# Neural-network predictions (not calculations)

| Crystal | Theory | Remark | Hole barrier from the first layer into the second [eV] |
|---|---|---|---|
| SiGe (Ge content 31.25%)–SiSn (Sn content 3.125%) heterointerface grown on Si(110) | ML-HSE06 + spin-orbit coupling | this method failed a lab check | 0.20 |
| AlGaP (Al content 18.75%)–AlGaAs (Al content 18.75%) heterointerface grown on GaAs(001) | ML-HSE06 + spin-orbit coupling | this method failed a lab check | -0.29 |
| Ge–Si0.625Ge0.25Sn0.125 heterointerface grown on Si0.75Ge0.25(001) | ML-HSE06 + spin-orbit coupling | this method failed a lab check | 0.36 |
| In0.375Al0.625As0.25P0.75/GaP on GaAs(001) | ML-HSE06 + spin-orbit coupling | this method failed a lab check | -0.36 |
| SiGe (Ge content 18.75%)–Si heterointerface grown on GaAs(110) | ML-HSE06 + spin-orbit coupling | this method failed a lab check | 0.11 |
| In0.5625Al0.1875Ga0.25As/CdSe on InP(001) | ML-HSE06 + spin-orbit coupling | this method failed a lab check | 0.63 |
| InP–In0.9375Ga0.0625As0.8125P0.1875 heterointerface grown on AlSb(001) | ML-HSE06 + spin-orbit coupling | this method failed a lab check | -0.21 |
| Ge–SiGe (Ge content 53.125%) heterointerface grown on Al0.25Ga0.75As(001) | ML-HSE06 + spin-orbit coupling | this method failed a lab check | 0.33 |
| InPSb (Sb content 75%)–InP heterointerface grown on GaAs(110) | ML-HSE06 + spin-orbit coupling | this method failed a lab check | 1.44 |
| In0.3125Ga0.6875P/In0.5625Ga0.4375As0.625P0.375 on GaAs(110) | ML-HSE06 + spin-orbit coupling | this method failed a lab check | -0.46 |
| InGaP (In content 43.75%)–AlGaAs (Al content 12.5%) heterointerface grown on GaAs(001) | ML-HSE06 + spin-orbit coupling | this method failed a lab check | -0.39 |
| GaP/AlAs on Si(110) | ML-HSE06 + spin-orbit coupling | this method failed a lab check | -0.10 |
| InGaSb (In content 50%)–Zn0.125Mg0.875S0.75Te0.25 heterointerface grown on Zn0.0625Cd0.9375Te(110) | ML-HSE06 + spin-orbit coupling | this method failed a lab check | 1.46 |
| InAlP (In content 93.75%)–In0.6875Ga0.3125As0.5P0.5 heterointerface grown on GaSb(001) | ML-HSE06 + spin-orbit coupling | this method failed a lab check | -0.25 |
| CdS–Hg0.25Zn0.75S0.125Se0.875 heterointerface grown on GaAs(001) | ML-HSE06 + spin-orbit coupling | this method failed a lab check | -0.71 |
| AlGaAs (Al content 6.25%)–Al0.4375Ga0.5625As0.5P0.5 heterointerface grown on Al0.125Ga0.875P(001) | ML-HSE06 + spin-orbit coupling | this method failed a lab check | 0.56 |